{"formula": "TiVNb3O12", "sg": "R3c", "xc": "ML-r2SCAN shifted to the HSE06 gap", "long-wavelength refractive index": 2.19}
{"formula": "PaCs2I4Br2", "sg": "C2/m", "xc": "ML-r2SCAN+rVV10 shifted to the HSE06 gap", "long-wavelength refractive index": 1.83}